Machine-learning estimates, not calculations

Formula  Space group  Case  Theory  Binding energy (B_C′ + Cr_i^{••} -> (B_C-Cr_i)^{•}, positive = bound) [eV]
4H-SiC  P63mc  B on C's site next to interstitial Cr  surrogate HSE06  1.96